Formula  Symmetry  Functional  Result
triclinic indium hafnium oxide In$_{2}$HfO$_{5}$  P-1, triclinic  ML-HSE06  optical permittivity ε$_{opt}$ 4.09
monoclinic Bi$_{4}$PoTe$_{4}$Se  Pm, monoclinic  ML-r²SCAN  electronic dielectric permittivity ε$_{el}$ (r2SCAN meta-GGA) 24.8